Values estimated by a neural network for materials that may not exist.

ML-r2SCAN meta-GGA run on RhAu7 [Fm-3m] finished: vt = 1.16 km s⁻¹